| Formula | Space group | Method | Ratio of absorption cross-section to particle volume for a small sphere suspended in water at wavelengths of 700 to 1350 nm [μm²/μm³] |
|---|---|---|---|
| MgV4Ni5 | P4/mmm | ML-r2SCAN | 4.6 |
| Y2FePt3Al4 | P-4m2 | ML-r2SCAN | 5.1 |
| Ta2VNi6Ga3 | P63/mmc | ML-r2SCAN | 4.2 |
| Sr5Ca7V4Cr2Ni3 | C2/m | ML-r2SCAN | 7.2 |
| NiSnAl | P21/c | ML-r2SCAN | 5.3 |
| Ca2Rh3CuAs4 | P-4m2 | ML-r2SCAN | 6.1 |
| La2Cu2Sb3 | Cmcm | ML-r2SCAN | 4.9 |
| Zr3V4B6Mo8 | Cmmm | ML-r2SCAN | 3.8 |
| Zr3TiMn8 | C2/m | ML-r2SCAN | 4.1 |
| Ca2LaRu4Al2 | C2/m | ML-r2SCAN | 4.6 |
| MnNi6Sn | P-6m2 | ML-r2SCAN | 4.2 |
| Hf2Ni2Pt | P4/mbm | ML-r2SCAN | 5.1 |
| Mn4Ga8Sn3Ge | Pc | ML-r2SCAN | 3.4 |
| LaZn4Ge2 | R-3m | ML-r2SCAN | 3.7 |
| Sc8RuGa2 | C2/m | ML-r2SCAN | 5.2 |
| BaLa5Ga3 | Pmc21 | ML-r2SCAN | 4.3 |
| Sr2IrGa3 | P-3 | ML-r2SCAN | 6.5 |
| YInGa2 | P4/mmm | ML-r2SCAN | 3.6 |
| AcPt3 | Pm-3m | ML-r2SCAN | 5.2 |
| LuAgSn | P63mc | ML-r2SCAN | 2.7 |
| V4Mo3Al | P4/mmm | ML-r2SCAN | 3.2 |
| Ni6ZnIn5 | Cmmm | ML-r2SCAN | 9 |
| Li3ZnNi3B4P7 | I4/mmm | ML-r2SCAN | 6.9 |
| Pt2Au2ZrO5 | P-3m1 | ML-r2SCAN | 6.5 |
| Ba2Ca3Y10Zn5Au20 | P4/nmm | ML-r2SCAN | 5.3 |
| YN10Ge2 | Fmmm | ML-r2SCAN | 11 |
| GaPd5Cu2 | I4/mmm | ML-r2SCAN | 3.7 |
| La4IrTeSe2 | P2/m | ML-r²SCAN+rVV10 | 12 |
| Mn4NTe2 | I4/mmm | ML-r²SCAN+rVV10 | 4.4 |
| V3Mo7 | C2/m | ML-r2SCAN | 3.8 |
| Na2GaPb | Cmcm | ML-r2SCAN | 4.6 |
| La6Ga5SiNiPt4 | Immm | ML-r2SCAN | 5.6 |